crystal; method; remark; mean coordination number
Fe76Ni18Zr6 amorphous alloy; ML-r²SCAN; a learned potential made the glass; 12.6
a-B14Co11H12Si63 (density 2.414 g/cm³); ML-r²SCAN+rVV10; "a learned potential made the glass; the potential biases the coordination"; 4.5
Al3Ni85P12 amorphous alloy; ML-r²SCAN; a learned potential made the glass; 12.1
Al6Co79Zr15 amorphous alloy; ML-r²SCAN; a learned potential made the glass; 12.5
amorphous Co64P17Ta19; ML-r²SCAN; a learned potential made the glass; 12.0
Hf amorphous alloy (density 3.674 g/cm³); ML-r²SCAN+rVV10; "a learned potential made the glass; the potential biases the coordination"; 8.0
a-As20Nb22Te58; ML-r²SCAN+rVV10; a learned potential made the glass; 3.6
amorphous Hf8Sb76Te16; ML-r²SCAN+rVV10; a learned potential made the glass; 3.6
a-As19S26Te55; ML-r²SCAN+rVV10; a learned potential made the glass; 2.3
a-Ge33Mg6Se35Te26; ML-r²SCAN+rVV10; a learned potential made the glass; 2.9
a-As19Ba28S15Se38; ML-r²SCAN+rVV10; a learned potential made the glass; 4.1
a-Nb14Sb10Te76; ML-r²SCAN+rVV10; a learned potential made the glass; 3.0
a-Si0.2B0.11C0.45N0.24 (density 2.788 g/cm³); ML-r²SCAN+rVV10; "a learned potential made the glass; the potential biases the coordination"; 3.3
a-Sb26Se9Te65; ML-r²SCAN+rVV10; a learned potential made the glass; 2.5
a-Ga8Se72Ti20; ML-r²SCAN+rVV10; a learned potential made the glass; 3.3
Lu23Sn45Ta32 amorphous alloy; ML-r²SCAN+rVV10; a learned potential made the glass; 10.0
a-Si0.28B0.15C0.36N0.21 (density 2.620 g/cm³); ML-r²SCAN+rVV10; "a learned potential made the glass; the potential biases the coordination"; 3.5
B26Mo59Zn15 amorphous alloy; ML-r²SCAN; a learned potential made the glass; 11.9
a-Ag38Ge38S18Te6; ML-r²SCAN+rVV10; a learned potential made the glass; 5.5
C35Ni58Ta7 amorphous alloy; ML-r²SCAN; a learned potential made the glass; 9.7
a-Al85Cr10N5 (density 2.272 g/cm³); ML-r²SCAN+rVV10; "a learned potential made the glass; the potential biases the coordination"; 6.4
Y0.75Ni0.25 amorphous alloy; ML-r²SCAN; a learned potential made the glass; 11.7
a-Hf42N24Pd34; ML-r²SCAN; a learned potential made the glass; 9.9
a-Si0.38C0.25N0.37 (density 1.929 g/cm³); ML-r²SCAN+rVV10; "a learned potential made the glass; the potential biases the coordination"; 3.3
amorphous Ge18In27Se55; ML-r²SCAN+rVV10; a learned potential made the glass; 3.4
amorphous Sb36Y5Se59; ML-r²SCAN+rVV10; a learned potential made the glass; 2.8
a-Se60Te27Zn13; ML-r²SCAN+rVV10; a learned potential made the glass; 2.5
a-C0.73H0.12Si0.09N0.06 (density 2.253 g/cm³); ML-r²SCAN+rVV10; "a learned potential made the glass; the potential biases the coordination"; 3.2
Co81La19 amorphous alloy; ML-r²SCAN; a learned potential made the glass; 11.8
Ca64Co36 amorphous alloy; ML-r²SCAN; a learned potential made the glass; 11.8
a-Se43Si57; ML-r²SCAN+rVV10; a learned potential made the glass; 3.1
amorphous As25Ge3Se72; ML-r²SCAN+rVV10; a learned potential made the glass; 2.3